Surrogate-model predictions

compound; space group; case; theory; remark; result
gallium nitride; -; interstitial C atom next to an interstitial vanadium atom; ML-predicted HSE06; shallow levels aren't counted; (−/0) thermodynamic transition level above the valence band edge 3 eV
zinc oxide; -; As-on-O substitution next to a B-on-Zn substitution; ML-HSE06; shallow levels aren't counted; (+/2+) thermodynamic transition level above the valence band edge 0.52 eV
rhombohedral lanthanum aluminate; R-3c, rhombohedral; Ca-on-La substitution next to a Re-on-La substitution; estimated HSE06; shallow levels aren't counted; (+/2+) thermodynamic transition level above the valence band edge 1.79 eV
bixbyite indium oxide; Ia-3, cubic; B-on-In substitution next to a P-on-In substitution; ML-HSE06; shallow levels aren't counted; (2+/3+) thermodynamic transition level above the valence band edge 0.4 eV
silicon; -; Ag at a substitutional site next to P at a substitutional site; estimated HSE06; shallow levels aren't counted; (0/+) thermodynamic transition level above the valence band edge 0.31 eV
monoclinic zirconia; P21/c, monoclinic; Ga-on-Zr substitution next to a Na-on-Zr substitution; ML-HSE06; shallow levels aren't counted; (−/0) thermodynamic transition level above the valence band edge 0.78 eV
monoclinic HfO2; P21/c; F on O's site next to La on Hf's site; estimated HSE06; shallow levels aren't counted; (0/+) thermodynamic transition level above the valence band edge 0.51 eV
β-silicon nitride; P63/m, hexagonal; Al-on-Si substitution next to a Ga-on-Si substitution; ML-predicted HSE06; shallow levels aren't counted; (−/0) thermodynamic transition level above the valence band edge 0.65 eV